Surrogate-model predictions for real and hypothetical materials (not first-principles results).

| formula | symmetry | case | functional | E_form [eV] |
|---|---|---|---|---|
| SrSnO3 | Pm-3m | neutral Sn vacancy, Sn-rich | ML-r²SCAN | 10.58 |